Estimates from a network trained on simulations for known or invented materials:

ML-r2SCAN+rVV10 run on YTaSeF14 [I-42d] finished: estimated band gap = 5.10 eV
ML-DFT (PBEsol) run on La2ScSnC [P4/mmm] finished: estimated band gap = 0.00 eV
ML-r2SCAN meta-GGA run on Ga3Cu2Ag3HgS9 [P2/c] finished: estimated band gap = 0.00 eV
ML-r2SCAN+rVV10 run on BiTh2Se3 [P-4m2] finished: estimated band gap = 0.00 eV